Estimates for ideal, clean interfaces

| formula | theory | remark | ideal work of separation [J/m²] |
|---|---|---|---|
| fcc Ni(100)/tetragonal RbAgO(110) stack | ML-estimated r²SCAN+rVV10 | this method failed a lab check: work of separation | 0.76 |
| tetragonal Nb5Si3(100)/Chevrel-phase Mo3Te4(10-11) stack | ML-estimated r²SCAN+rVV10 | - | 1.96 |
| CsCl-type ThTe(110)/orthorhombic V6Si5(011) stack | ML-estimated r²SCAN+rVV10 | - | 2.19 |
| cubic InP(111)A/rhombohedral KPrS2(0001) stack | ML-estimated r²SCAN+rVV10 | - | 0.4 |
| cubic HfN(100)/cubic K2O(111) stack | ML-estimated r²SCAN+rVV10 | this method failed a lab check: work of separation | 0.33 |
| β-Mo2N(100)/tetragonal BaNb4O6(100) stack | ML-estimated r²SCAN+rVV10 | - | 4.51 |
| orthorhombic Co2Si(001)/cubic Ta3Al2C(100) stack | ML-estimated r²SCAN+rVV10 | - | 4.22 |
| rock-salt KI(100)/cubic CaO(100) stack | ML-estimated r²SCAN+rVV10 | - | 0.28 |
| CsCl-type LiTl(110)/MoSi2-type TaNi2(001) stack | ML-estimated r²SCAN+rVV10 | - | 2.64 |
| Pm-3m TiTc(100) on C2/m Ni3Sn4(001) | ML-estimated r²SCAN+rVV10 | - | 3.28 |
| R-3m RbLuO2(10-14) on P-43m Cu3TaS4(110) | ML-estimated r²SCAN+rVV10 | - | 1.18 |
| Cmcm TiSi2(010) on Fm-3m K2SnCl6(111) | ML-estimated r²SCAN+rVV10 | this method failed a lab check: work of separation | 1.52 |
| orthorhombic CsCuO(110)/hexagonal CuAlO2(11-20) stack | ML-estimated r²SCAN+rVV10 | - | 0.47 |
| hexagonal TaSi2(0001)/rhombohedral ZnPtF6(01-12) stack | ML-estimated r²SCAN+rVV10 | this method failed a lab check: work of separation | 2 |
| CrB-type TaB(010)/hcp Er(0001) stack | ML-estimated r²SCAN+rVV10 | - | 4.14 |
| orthorhombic CaCl2(010)/cubic CsPbBr3(100) stack | ML-estimated r²SCAN+rVV10 | - | 0.45 |
| hexagonal TaB2(0001)/rhombohedral LiTaO3(11-20) stack | ML-estimated r²SCAN+rVV10 | this method failed a lab check: work of separation | 2.46 |
| W(110)/Si-terminated V3Si(111) interface | ML-estimated r²SCAN+rVV10 | this method has passed no lab check, and failed one on pairs that react | 4.68 |
| AgMg(110)/Pt-terminated PtCoO2(0001) interface | ML-estimated r²SCAN+rVV10 | this method has passed no lab check, and failed one on pairs that react | 4.3 |
| B2 TbMg(110)/cubic ScN(100) stack | ML-estimated r²SCAN+rVV10 | this method failed a lab check: work of separation | 1.6 |
| tetragonal InGaAs2(100) [zincblende (110)]/orthorhombic SrN6(011) stack | ML-estimated r²SCAN+rVV10 | - | 0.57 |
| Im-3m Mo(110) on Pnma SrY2O4(101) | ML-estimated r²SCAN+rVV10 | this method failed a lab check: work of separation | 1.5 |
| cubic CoSi2(110)/antiperovskite K3OI(110) stack | ML-estimated r²SCAN+rVV10 | this method failed a lab check: work of separation | 0.59 |
| Ti(0001) on SiO2(100) (rutile structure) | ML-estimated r²SCAN+rVV10 | this method failed a lab check: a work of adhesion's change between two substrates | 2.23 |